# Learned estimates of DFT results for real and hypothetical materials

When Mo2O3 (10-2) (P21/m) is calculated with ML-DFT-r2SCAN, the surface energy per unit area is 1.17 J m⁻².
When the (10-13) surface of U2Co2C3 (P63/mmc) is calculated with ML-DFT-PBEsol, the surface energy per unit area is 2.36 J m⁻².